"K₃CaDy₃O₇","ML-estimated static relative permittivity","8"
% PbSiTeO₆: ML-estimated static dielectric constant = 17
At room temperature the ML-estimated dielectric constant of Ca₃LaGa₃S₇ is approximately 15.2.
The ML-estimated static dielectric constant characteristic of La₆GeZn₂O₁₃ is 12.
<!-- Cu₃SO₆ ML-estimated static dielectric constant: 12 -->
KCa0.8Sr0.2O2.058 has a room-temperature ML-estimated static dielectric constant of 9.6.
Cr2GeO4 displays an ML-estimated dielectric constant of 14.1.